Machine-learning estimates, not calculations

## 3C-Ag(100) on a hexagonal BaAg5(0001) substrate
ML-estimated r2SCAN+rVV10 results
separation work: 2 J/m2

## B1 MgO(100) on a tetragonal PbClF(001) substrate
ML-estimated r2SCAN+rVV10 results
separation work: 0.4 J/m2

## Fm-3m InTe(100) on P-31m Ta2N(0001)
ML-estimated r2SCAN+rVV10 results
separation work: 2.7 J/m2

## orthorhombic Pd3S(001) on a trigonal CaMg2N2(0001) substrate
ML-estimated r2SCAN+rVV10 results
remark: this method failed a lab check: work of separation
separation work: 1.6 J/m2

## CrB-type NiB(010) on an α-Ga(111) substrate
ML-estimated r2SCAN+rVV10 results
separation work: 2.2 J/m2

## L12 NbRh3(100) on a tetragonal BaTe3(001) substrate
ML-estimated r2SCAN+rVV10 results
remark: this method failed a lab check: work of separation
separation work: 2.8 J/m2

## I4/mcm Ta2Si(211) on P-6m2 LiPd(0001)
ML-estimated r2SCAN+rVV10 results
separation work: 3.7 J/m2

## P63mc Ru7B3(0001) on P42/nmc ZrO2(101)
ML-estimated r2SCAN+rVV10 results
remark: this method failed a lab check: work of separation
separation work: 2.2 J/m2

## tetragonal MnPd(001) on an orthorhombic Bi2SiO5(110) substrate
ML-estimated r2SCAN+rVV10 results
remark: this method failed a lab check: work of separation
separation work: 1.8 J/m2

## cubic VH2(110) on an orthorhombic YGe(111) substrate
ML-estimated r2SCAN+rVV10 results
separation work: 2 J/m2

## In(101) on SrMoO4(001) (scheelite structure)
ML-estimated r2SCAN+rVV10 results
remark: this method failed a lab check: a work of adhesion's change between two substrates
ideal work of separation (W_sep): 0.4 J/m2

## cubic K2O(110) on a wurtz-stannite AgCd2GaS4(100) substrate
ML-estimated r2SCAN+rVV10 results
separation work: 1.1 J/m2